Estimates for ideal, clean interfaces

[surrogate r²SCAN+rVV10] Ca(100) on a Ba3In2O6(001) substrate (remark: this method failed a lab check: work of separation): work per unit area to separate the interface into two free surfaces = 1.2 J/m^2
[surrogate r²SCAN+rVV10] Fm-3m ZrN(100) on P63/mmc Mg(10-10): work per unit area to separate the interface into two free surfaces = 1.4 J/m^2
[surrogate r²SCAN+rVV10] Ni3Se2(10-11) on a Mg2NF(001) substrate (remark: this method failed a lab check: work of separation): work per unit area to separate the interface into two free surfaces = 1.3 J/m^2
[surrogate r²SCAN+rVV10] Ba2Nb5O9(001) on an AlAs(100) substrate (remark: this method failed a lab check: work of separation): work per unit area to separate the interface into two free surfaces = 1.7 J/m^2
[surrogate r²SCAN+rVV10] Cmcm YSi(001) on Im-3m Fe(100): work per unit area to separate the interface into two free surfaces = 3.1 J/m^2
[surrogate r²SCAN+rVV10] Fm-3m TaN(100) on Cmce Ga(100): work per unit area to separate the interface into two free surfaces = 1.6 J/m^2
[surrogate r²SCAN+rVV10] SrAg5(10-10) on an AuSn(10-10) substrate: work per unit area to separate the interface into two free surfaces = 1.9 J/m^2
[surrogate r²SCAN+rVV10] NbP(001) on a NaBr(100) substrate (remark: this method failed a lab check: work of separation): work per unit area to separate the interface into two free surfaces = 0.7 J/m^2
[surrogate r²SCAN+rVV10] body-centered cubic W(110) on a ZnCr2O4(100) substrate (remark: this method failed a lab check: work of separation): work per unit area to separate the interface into two free surfaces = 2.8 J/m^2
[surrogate r²SCAN+rVV10] FeNi3(100) on a ZrIr3(100) substrate: work per unit area to separate the interface into two free surfaces = 5.1 J/m^2
[surrogate r²SCAN+rVV10] TiO2(110) (P42/mnm) on a NdCuS2(001) substrate: work per unit area to separate the interface into two free surfaces = 0.8 J/m^2
[surrogate r²SCAN+rVV10] BaWO4(101) on a GeSb2Te4(0001) substrate: work per unit area to separate the interface into two free surfaces = 0.3 J/m^2
[surrogate r²SCAN+rVV10] TiAl(101) on a MgPd(111) substrate: work per unit area to separate the interface into two free surfaces = 3.1 J/m^2
[surrogate r²SCAN+rVV10] Sr(10-10) on an Ir(110) substrate: work per unit area to separate the interface into two free surfaces = 3.5 J/m^2
[surrogate r²SCAN+rVV10] P-3m1 CaMg2Bi2(0001) on F-43m CuI(111)A: work per unit area to separate the interface into two free surfaces = 0.5 J/m^2
[surrogate r²SCAN+rVV10] Be(10-10) on a hexagonal YSi2(10-10) substrate: work per unit area to separate the interface into two free surfaces = 2.1 J/m^2